Estimates, from a fitted model

# ML-estimated band gap [eV]; ML-estimated bulk modulus [GPa]; ML-estimated total thermal conductivity [W/(m K)]
LiSmS0.54O1.46, 4.3 91 3.13
ordered Cs$_{0.5}$Na$_{1.5}$SeO$_3$, 4.8 31.4 1.16
CsSmSnS4 (P21), 2.7 23.5 0.87
Bi$_2$GaO$_4$Cl, 2.7 73 1.80
Cu$_4$P$_2$Br$_3$, 2.0 38.9 0.88
RbDy$_{1.4}$Y$_{0.6}$CuS$_4$, 2.0 57 1.34
Cs$_2$ZnSi$_3$S$_8$, 4.2 20.9 0.94
AlSb0.4As0.6, 1.7 67 24.8
Cd$_{0.98}$Mg$_{0.02}$S, 2.5 61 9.4
Sr$_{0.6}$Eu$_{0.4}$InS$_3$, 1.8 58 1.17
Hg$_{0.89}$Cd$_{0.11}$Se, 0.57 55 0.77
KAlSe$_2$, 3.5 21.9 1.59
S$_{0.85}$Te$_{0.15}$, 2.2 11.8 1.31
Hg$_{0.1}$Zn$_{0.9}$S, 2.9 75 3.35
SrBeO$_2$ (Pnma, no. 62), 6.1 115 4.50
Ag3As0.75Sb0.25Se3 (R3m), 1.7 27.9 0.223
Cs$_2$Ba$_3$(Nb$_2$O$_7$)$_2$, 3.4 82 1.38
AgLu0.75Al0.25O2, 3.4 137 3.47
Ca$_2$TmInSe$_5$, 2.3 47.0 1.00
TlPtSe$_2$, 0.73 38.1 1.43
Ho$_{0.94}$Sm$_{0.06}$OF, 6.8 141 3.68
ZnInPSe, 1.8 65 7.9
AsBa, 0.71 35.8 1.42
Na$_{2.55}$Li$_{0.45}$SbSe$_3$, 2.0 23.0 0.65